Machine-learning estimates, not calculations

- ErMg(110)/ferroelectric orthorhombic HfO2(100): ML-predicted r²SCAN+rVV10 (remark: this method failed a lab check: work of separation) work of separation per unit area 2 J m⁻²
- Y(0001) on top of Ti-terminated PbTiO3(100) (tetragonal perovskite structure): ML-predicted r²SCAN+rVV10 (remark: this method failed a lab check: a work of adhesion's change between two substrates) interface separation energy 2.9 J m⁻²
- ZrTe3(10-1)/Si(100): ML-predicted r²SCAN+rVV10 (remark: this method failed a lab check: work of separation) work of separation per unit area 1.5 J m⁻²
- Os(10-10)/BaCu2Se2(100): ML-predicted r²SCAN+rVV10 (remark: this method failed a lab check: work of separation) work of separation per unit area 2.7 J m⁻²
- Pnma Ru4Si3(010) on P6222 NbGe2(0001): ML-predicted r²SCAN+rVV10 work of separation per unit area 3.6 J m⁻²
- V3Sb(100)/NiGe(011): ML-predicted r²SCAN+rVV10 work of separation per unit area 3 J m⁻²
- TiSi2(010) [Cmcm]/Ba2ZnSb2(010): ML-predicted r²SCAN+rVV10 (remark: this method failed a lab check: work of separation) work of separation per unit area 1.1 J m⁻²
- Pb(111)/RuB2(100): ML-predicted r²SCAN+rVV10 work of separation per unit area 1.8 J m⁻²
- bcc W(100)/CaH2(100): ML-predicted r²SCAN+rVV10 (remark: this method failed a lab check: work of separation) work of separation per unit area 2.4 J m⁻²
- TiC(100)/TiPtGe(110): ML-predicted r²SCAN+rVV10 (remark: this method failed a lab check: work of separation) work of separation per unit area 2.5 J m⁻²
- LaB6(111)/CaMg2N2(0001): ML-predicted r²SCAN+rVV10 (remark: this method failed a lab check: work of separation) work of separation per unit area 1.2 J m⁻²
- SiGe(110)/ZnAl2O4(110): ML-predicted r²SCAN+rVV10 work of separation per unit area 1.6 J m⁻²
- TiB2(10-12)/TaMoN(001): ML-predicted r²SCAN+rVV10 work of separation per unit area 3.1 J m⁻²
- Pd3Sn(111)/GeSb2Te4(0001): ML-predicted r²SCAN+rVV10 (remark: this method failed a lab check: work of separation) work of separation per unit area 1 J m⁻²
- P4/mmm Sr2Nb5O9(001) on Cmcm SnSe(010): ML-predicted r²SCAN+rVV10 (remark: this method failed a lab check: work of separation) work of separation per unit area 1 J m⁻²
- K2SnCl6(111)/V2O5(001): ML-predicted r²SCAN+rVV10 work of separation per unit area 0.2 J m⁻²
- Pnma LaLuO3(100) on Fm-3m K2Te(110): ML-predicted r²SCAN+rVV10 work of separation per unit area 0.9 J m⁻²
- AlInP2(100) [zincblende (110)]/BaPdS2(010): ML-predicted r²SCAN+rVV10 work of separation per unit area 0.7 J m⁻²
- YCuS2(100)/Rh2S3(100): ML-predicted r²SCAN+rVV10 work of separation per unit area 0.8 J m⁻²
- Te(10-10)/ZnTe(100): ML-predicted r²SCAN+rVV10 work of separation per unit area 0.3 J m⁻²
- YSi(111)/Ca(111): ML-predicted r²SCAN+rVV10 work of separation per unit area 1.5 J m⁻²
- Zr2Ni(101)/Dy(0001): ML-predicted r²SCAN+rVV10 work of separation per unit area 2.8 J m⁻²
- Tl(0001) on top of RuB2(210) (ruthenium diboride structure): ML-predicted r²SCAN+rVV10 (remark: this method has passed no lab check, and failed one on pairs that react) interface separation energy 1.6 J m⁻²
- Fd-3m ZnRh2O4(100) on P-4m2 InGaSb2(100) [zincblende (110)]: ML-predicted r²SCAN+rVV10 work of separation per unit area 1.7 J m⁻²
- MgGeP2(101)/CuGaO2(01-12): ML-predicted r²SCAN+rVV10 work of separation per unit area 1.2 J m⁻²
- Cmcm ScGe(111) on P-6m2 GaSe(0001): ML-predicted r²SCAN+rVV10 (remark: this method failed a lab check: work of separation) work of separation per unit area 0.4 J m⁻²
- MgAl2Se4(0001)/AcCl3(10-10): ML-predicted r²SCAN+rVV10 work of separation per unit area 0.1 J m⁻²
- Fm-3m RbH(100) on I-4 ZnIn2Se4(100): ML-predicted r²SCAN+rVV10 work of separation per unit area 0.2 J m⁻²
- Th(100)/TlAgTe(001): ML-predicted r²SCAN+rVV10 (remark: this method failed a lab check: work of separation) work of separation per unit area 1.7 J m⁻²
- Ba2PCl(0001)/RbDyS2(0001): ML-predicted r²SCAN+rVV10 work of separation per unit area 0.1 J m⁻²
- Pt(100)/Mg2Sn(110): ML-predicted r²SCAN+rVV10 (remark: this method failed a lab check: work of separation) work of separation per unit area 3.7 J m⁻²
- V3Si(100)/YNiBi(110): ML-predicted r²SCAN+rVV10 (remark: this method failed a lab check: work of separation) work of separation per unit area 2.5 J m⁻²